Task: estimate the ML-r²SCAN result for the (001) facet of Gd2O2(O2) (C2/m) (from the bulk band edges).
Answer: ionisation energy 5.76 eV

Q: What does ML-r²SCAN+U give for Mn2TiF8 (C2/m)?
A: The hole mass is 11.6 m_e.